Learned estimates of DFT results for possibly hypothetical materials (not simulated directly).

[ML-r2SCAN+rVV10 with HSE06 band edges] Pnnm FeSe2(101) on Fd-3m Si(110): valence band step from Si to FeSe2 = -0.23 eV
[ML-r2SCAN+rVV10 with HSE06 band edges] film of hexagonal MoS2(0001) on triclinic HfZrO4(001) [baddeleyite (001)]: valence band step from HfZrO4 to MoS2 = 2.36 eV
[ML-r2SCAN+rVV10 with HSE06 band edges] P-3m1 MgBr2(0001) on Pm-3m BaZrO3(100): valence band step from BaZrO3 to MgBr2 = -1.76 eV
[ML-r2SCAN+rVV10 with HSE06 band edges] film of Y2SiO5(10-1) on Sr3SiO5(101): valence band step from Sr3SiO5 to Y2SiO5 = -1.10 eV
[ML-r2SCAN+rVV10 with HSE06 band edges] film of BaBiO3(001) on BeTe(110): valence band step from BeTe to BaBiO3 = 0.26 eV
[ML-r2SCAN+rVV10 with HSE06 band edges] R-3m MgB9N(0001) on Fd-3m CoAl2O4(111): valence band step from CoAl2O4 to MgB9N = 1.30 eV
[ML-r2SCAN+rVV10 with HSE06 band edges] F-43m LiZnN(110) on F-43m ScAuSn(110): valence band step from ScAuSn to LiZnN = -1.58 eV
[ML-r2SCAN+rVV10 with HSE06 band edges] film of InSb(100) on tetragonal BaTiO3(100): valence band step from BaTiO3 to InSb = 3.32 eV
[ML-r2SCAN+rVV10 with HSE06 band edges] P6322 CaTa4O11(11-20) on Fm-3m LiF(100): valence band step from LiF to CaTa4O11 = 2.70 eV
[ML-r2SCAN+rVV10 with HSE06 band edges] film of hexagonal BN(0001) on K2PtCl6(110): valence band step from K2PtCl6 to BN = 1.34 eV
[ML-r2SCAN+rVV10 with HSE06 band edges] film of KH(100) on LaNbO4(22-1): valence band step from LaNbO4 to KH = 1.76 eV
[ML-r2SCAN+rVV10 with HSE06 band edges] Pnma Sr3SiO(100) on 4H SiC(10-10): valence band step from SiC to Sr3SiO = 1.67 eV